formula; theory; unrelaxed W_sep [J/m²]
monolayer SnS on Zn(10-10); ML-r2SCAN+rVV10; 0.52
single-layer α-In2Se3 (tetrahedral In down)/Sc (10-10); ML-r2SCAN+rVV10; 6.47
single-layer α-In2Se3 (tetrahedral In down)/PdTe2; ML-r2SCAN+rVV10; 0.28
monolayer MoSSe (Se side down) on Y(0001); ML-r2SCAN+rVV10; 1.71
monolayer BiOCl on ZrSiTe; ML-r2SCAN+rVV10; 0.20
single-layer MoTe2/Au (100); ML-r2SCAN+rVV10; 0.86
single-layer SnO/Y (10-10); ML-r2SCAN+rVV10; 1.69
single-layer ZrNCl/Cd (0001); ML-r2SCAN+rVV10; 0.36
monolayer SnS on Y(0001); ML-r2SCAN+rVV10; 4.32
single-layer ZrSe2/Cd (0001); ML-r2SCAN+rVV10; 0.58
single-layer GaTe/VTe2; ML-r2SCAN+rVV10; 0.24
single-layer PdSe2/In (101); ML-r2SCAN+rVV10; 0.63
single-layer SnSe/CoSi2 (110); ML-r2SCAN+rVV10; 1.60
single-layer α-In2Se3 (octahedral In down)/Ni (111); ML-r2SCAN+rVV10; 1.91
monolayer BiOBr on IrTe2; ML-r2SCAN+rVV10; 0.23
single-layer SnSe2/Ru (11-20); ML-r2SCAN+rVV10; 6.39
single-layer GaS/Al (100); ML-r2SCAN+rVV10; 0.27
single-layer Bi2Te3/Ni (100); ML-r2SCAN+rVV10; 2.80
monolayer ZrS2 on HfN(100); ML-r2SCAN+rVV10; 2.18
monolayer GaS on PdTe2; ML-r2SCAN+rVV10; 0.22
single-layer phosphorene/PtTe2; ML-r2SCAN+rVV10; 0.33
single-layer GeS/Ag (110); ML-r2SCAN+rVV10; 0.88
single-layer GeS/Al (100); ML-r2SCAN+rVV10; 0.58
single-layer PtTe2/CoSi2 (110); ML-r2SCAN+rVV10; 1.15
single-layer WS2/Ca2N; ML-r2SCAN+rVV10; 1.41
single-layer HfSe2/Ni (111); ML-r2SCAN+rVV10; 1.13
single-layer Bi2Se3/Sb (01-12); ML-r2SCAN+rVV10; 0.34
single-layer GeSe/TiS2; ML-r2SCAN+rVV10; 0.38
single-layer PbI2/Cu3Au (111); ML-r2SCAN+rVV10; 0.39
single-layer InSe/CoSi2 (110); ML-r2SCAN+rVV10; 0.61
monolayer MoS2 on Rh(111); ML-r2SCAN+rVV10; 1.67
single-layer PtTe2/RhTe2; ML-r2SCAN+rVV10; 0.53